Surrogate-model predictions

Formula & Symmetry & System & Theory & Result \\
\hline
ferroelectric orthorhombic HfO2 & - & 1NN complex of a single Ta atom replacing Hf with the Sn-on-Hf substitution & ML-HSE06 & binding energy (positive if they attract) (between neutral defects) 0.1 eV \\
HfSiO4 & I41/amd & Na_Hf substitutional defect in the first coordination shell of a single F interstitial & ML-HSE06 & binding energy of the pair in charge state -1 1.73 eV \\
α-quartz SiO2 & - & silicon vacancy paired with interstitial copper & ML-estimated HSE06 & binding energy when E_F lies at the conduction band's bottom 1.54 eV \\
wurtzite GaN & P63mc & C_i interstitial next to a F_i interstitial & estimated HSE06 & binding energy for all-neutral constituents 2.79 eV \\